Machine-learned estimates follow: all values approximate what the named method would give, and none is a calculation or measurement. Some random noise has been added.

ML-predicted HSE06 puts the neutral complex binding energy for the 1NN complex of an extra Nb atom between lattice sites with Zn substituting for Cd in CdTe (F-43m) at about 0.97 eV.
The ML-predicted HSE06 functional places the complex binding energy (sum of the two neutral formation energies minus that of the neutral pair) for an extra Zn atom between lattice sites next to the Na interstitial in BeO (P63mc) at 1.0 eV.
Using ML-predicted HSE06, we find that the pairwise binding energy for TiO2 (I41/amd) containing the Ti interstitial and the Br-on-O substitution as nearest neighbours (remark: all defects neutral) is -0.7 eV.
The predicted binding energy (drop in energy from two distant neutral defects to one neutral pair) for one Sc atom in an interstitial position with Hf at an interstitial site as its nearest neighbour in SiC (F-43m), using ML-predicted HSE06, is 2.8 eV.
The table lists the ML-predicted HSE06 defect-defect binding energy for one Ru atom in an interstitial position and the F interstitial in adjacent positions in the BAs lattice (remark: all defects neutral) as 1.54 eV.
With ML-predicted HSE06, the association energy (energy released on pairing, with all species neutral) for the 1NN complex of an added Ag atom on top of the layer with the C adatom in monolayer MoS2 is about 2.25 eV.
Property: pair binding energy (neutral charge states, negative if unbound); system: CeO2 (Fm-3m) containing interstitial C and an extra B atom between lattice sites as nearest neighbours; ML-predicted HSE06 value: 3.16 eV.
For a pair of adjacent defects in zinc-blende ZnSe comprising Sb occupying one Zn site and substitutional Ba on the Zn site, the pair stabilization energy (energy saved by combining two neutral defects into a neutral complex) expected from ML-predicted HSE06 is 0.85 eV.
As for Au on the Ce sublattice with an interstitial Sc atom as its nearest neighbour in fluorite CeO2 (remark: all defects neutral), the defect-defect binding energy with ML-predicted HSE06 comes out at 5.0 eV.
Q: What is the ML-predicted HSE06 pair stabilization energy (energy saved by combining two neutral defects into a neutral complex) for C on the Te sublattice in the first coordination shell of interstitial Ru in zinc-blende ZnTe? A: about 2.94 eV.
In the case of substitutional In on the Zn site paired with one Zr atom in place of a host Zn atom at nearest-neighbour distance in ZnS (F-43m), the pair binding strength (energy by which the neutral pair lies below its separate neutral constituents) from ML-predicted HSE06 is 0.7 eV.
For reference, the ML-predicted HSE06 binding energy (drop in energy from two distant neutral defects to one neutral pair) for a pair of adjacent defects in La2O3 comprising the N_i defect and Sr occupying one La site is about 1.11 eV.
